| Crystal | Space group | Functional | Remark | Result |
|---|---|---|---|---|
| interface of InAs1−xPx (x = 0.875) with In0.6875Al0.3125As0.625P0.375 grown on Al0.8125Ga0.1875Sb(001) | - | ML-HSE06 + spin-orbit coupling | this method failed a lab check | hole barrier from the first layer into the second -0.08 eV |
| monoclinic BiO2 (001) grown on triclinic CaGe2O5 (10-1) | - | ML-r²SCAN+rVV10 | this method failed a lab check | work of separation 1.30 J/m² |
| RbRuO2 | Cmcm | ML-r²SCAN | - | formation energy -1.23 eV per atom |
| (11-21) CaSc3Ga2 surface | P6/mmm | ML-r²SCAN | - | surface energy 1.14 J/m² |